None of the values below was calculated or measured; each is a machine-learned estimate of what the named method would yield. Some random noise has been added.

Result for the nearest-neighbour configuration of an interstitial Zn atom and P occupying one N site in wurtzite AlN, ML-predicted HSE06 level, binding energy (energy released when two neutral defects form a neutral pair): about 1.0 eV.
What does ML-predicted HSE06 give for the pair stabilization energy (energy saved by combining two neutral defects into a neutral complex) of substitutional P on the O site directly beside the Sn_La substitutional defect in LaAlO3 (R-3c)? 4.98 eV.
The ML-predicted HSE06 number for the binding energy of a pair of adjacent defects in rhombohedral LaAlO3 comprising an interstitial O atom and Ni on the Al sublattice (remark: all defects neutral) is about -0.1 eV.
Applied to substitutional S on the O site paired with Al at an interstitial site at nearest-neighbour distance in rutile GeO2, ML-predicted HSE06 gives the association energy (energy released on pairing, with all species neutral) as -0.1 eV.
For the As_O substitutional defect as a nearest neighbour of one S atom in an interstitial position in SnO (P4/nmm), the binding energy (drop in energy from two distant neutral defects to one neutral pair) expected from ML-predicted HSE06 is about 0.08 eV.
For the neutral complex binding energy of the S_i defect taken up by the Ga vacancy in zinc-blende GaP, ML-predicted HSE06 yields about 3.34 eV.
The ML-predicted HSE06 number for the binding energy (drop in energy from two distant neutral defects to one neutral pair) of substitutional Pt on the Sr site adjacent to S at a site normally held by O in tetragonal SrTiO3 is 1.7 eV.
